Surrogate-model predictions

| compound | theory | remark | result |
|---|---|---|---|
| Ni(111) on Bi2O3(010) (bismite structure) | ML-estimated r2SCAN+rVV10 | this method failed a lab check: a work of adhesion's change between two substrates | reversible work per unit area to separate the interface into two free surfaces 1.26 J/m2 |
| Bi(0001) coating on aluminium diboride-structured YB$_{2}$(10−11) | ML-estimated r2SCAN+rVV10 | this method has passed no lab check, and failed one on pairs that react | reversible work per unit area to separate the interface into two free surfaces 1.26 J/m2 |
| P63/mmc NiSb(10-11) on Im-3 IrAs3(100) | ML-estimated r2SCAN+rVV10 | this method failed a lab check: work of separation | work per unit area to separate the interface into two free surfaces 1.98 J/m2 |
| Immm LiC(101) on Fm-3m RbBr(100) | ML-estimated r2SCAN+rVV10 | - | work per unit area to separate the interface into two free surfaces 0.27 J/m2 |
| tetragonal Sn(110)/trigonal SrMg$_{2}$N$_{2}$(10-11) junction | ML-estimated r2SCAN+rVV10 | this method failed a lab check: work of separation | work per unit area to separate the interface into two free surfaces 0.8 J/m2 |
| P4/mmm TaRu(101) on I4/m Hf5Te4(110) | ML-estimated r2SCAN+rVV10 | - | work per unit area to separate the interface into two free surfaces 2.3 J/m2 |
| cubic TiN(100)/tetragonal Ta$_{2}$Si(101) junction | ML-estimated r2SCAN+rVV10 | - | work per unit area to separate the interface into two free surfaces 2.91 J/m2 |
| hexagonal Ti(0001)/rhombohedral Bi(0001) junction | ML-estimated r2SCAN+rVV10 | - | work per unit area to separate the interface into two free surfaces 1.86 J/m2 |